Surrogate-model predictions for materials that may not exist (not calculations):

B2Se3 [Imm2, no. 44] was studied in ML-r2SCAN+rVV10, where its vibrational Helmholtz energy A_vib at 1000 K equals -245 meV/atom.

Co5FZn3 [I4/mcm, no. 140] was studied in ML-r2SCAN+rVV10, where its vibrational Helmholtz energy A_vib at 1000 K equals -358 meV/atom.

Co2KTe2 [I4/mmm, no. 139] was studied in ML-r2SCAN, where its vibrational Helmholtz energy A_vib at 1000 K equals -471 meV/atom.

O16P5Sb2 [Pc, no. 7] was studied in ML-r2SCAN, where its vibrational Helmholtz energy A_vib at 1000 K equals -163 meV/atom.

Within ML-r2SCAN, Be6O27Sn3Tm6U2 [P-42_1m, no. 113] is found to have a vibrational Helmholtz energy A_vib at 1000 K of -190 meV/atom.

B12CuLiSi2 [P-1, no. 2] was studied in ML-r2SCAN, where its vibrational Helmholtz energy A_vib at 1000 K equals -67 meV/atom.

ScZn2 [Immm, no. 71] was studied in ML-r2SCAN, where its vibrational Helmholtz energy A_vib at 1000 K equals -405 meV/atom.

zircon-type ErO4P was studied in ML-r2SCAN, where its vibrational Helmholtz energy A_vib at 1000 K equals -156 meV/atom.

Within ML-r2SCAN+rVV10, Hg7S12Te3 [R3m, no. 160] is found to have a vibrational Helmholtz energy A_vib at 1000 K of -472 meV/atom.

AlRbSe2 [Fddd, no. 70] was studied in ML-r2SCAN+rVV10, where its vibrational Helmholtz energy A_vib at 1000 K equals -461 meV/atom.

LiTiAlW2O10 [I-42d] was studied in ML-r2SCAN, where its vibrational Helmholtz energy A_vib at 1000 K equals -185 meV/atom.

AlBiS3 [R3c, no. 161] was studied in ML-r2SCAN, where its vibrational Helmholtz energy A_vib at 1000 K equals -358 meV/atom.